In place of calculations or measurements, all entries below give a machine-learned model's estimate of what the named method would yield. Some random noise has been added.

Estimated pair binding energy (energy of the isolated neutral defects minus that of the neutral pair) for one Nb atom in an interstitial position in the first coordination shell of vanadium substituting for Mg in MgO (Fm-3m) (ML-predicted HSE06): 4.9 eV.
For an extra Na atom between lattice sites as a nearest neighbour of Co at a site normally held by In in zinc-blende InP, the ML-predicted HSE06 defect-pair binding energy (all species neutral, positive for attraction) is 0.5 eV.
For the neutral-state binding energy for Ti at an interstitial site and an extra Ni atom between lattice sites side by side in tetragonal SrTiO3, the ML-predicted HSE06 value is about 0.4 eV.
The ML-predicted HSE06 data give the binding energy (separated minus paired, all defects neutral) for a pair of adjacent defects in La2O3 comprising a single Pd interstitial and C at a site normally held by La as 1.90 eV.
Property: binding energy (energy released when two neutral defects form a neutral pair); system: the nearest-neighbour configuration of a vacant lattice site and a substitutional Co atom in diamond; ML-predicted HSE06 value: 5.80 eV.
The ML-predicted HSE06 number for the pairwise binding energy of the nearest-neighbour pair of Cd at a site normally held by Ga and an interstitial Na atom in crystalline InGaZnO4, with Ga and Zn ordered in rows (remark: all defects neutral) is 3.2 eV.
ML-predicted HSE06 complex binding energy (sum of the two neutral formation energies minus that of the neutral pair) for substitutional Na on the W site and an extra F atom on the monolayer in adjacent positions in the monolayer WS2 lattice: 1.22 eV.
In ML-predicted HSE06, the pairing energy (isolated neutral defects minus neutral pair, positive if bound) associated with monolayer MoTe2 containing one Sb atom in place of a host Mo atom and Hf at a site normally held by Te as nearest neighbours is 2.0 eV.
Turning to HfO2 (Pca21) containing the Co_Hf substitutional defect and vanadium substituting for Hf as nearest neighbours, the ML-predicted HSE06 binding energy (separated minus paired, all defects neutral) amounts to 5.3 eV.
Our ML-predicted HSE06 estimate of the binding energy (separated minus paired, all defects neutral) for a complex of As at a site normally held by O and the F interstitial at nearest-neighbour separation in orthorhombic Si2N2O is 2.0 eV.
As for a single As atom replacing N in the first coordination shell of substitutional Li on the Si site in β-Si3N4, the binding energy (neutral pair relative to its separate neutral parts, positive if bound) with ML-predicted HSE06 comes out at 3.9 eV.
In the ML-predicted HSE06 description of the Y-on-Mg substitution in the first coordination shell of one Mn atom in an interstitial position in rock-salt MgO (remark: all defects neutral), the binding energy is 1.59 eV.
ML-predicted HSE06 association energy (energy released on pairing, with all species neutral) for S at an interstitial site as a nearest neighbour of the Li interstitial in Hf0.5Zr0.5O2 in hafnia's polar orthorhombic form, with Hf and Zr in alternate (001) planes: about 2.9 eV.
